Surrogate-model predictions

* bcc W (110) on hexagonal Dy (0001): surrogate r²SCAN+rVV10 work of separation 3.67 J/m²
* P42/mnm Ti2N(110) on Fm-3m SrF2(111): surrogate r²SCAN+rVV10 (remark: this method failed a lab check: work of separation) work of separation 1.1 J/m²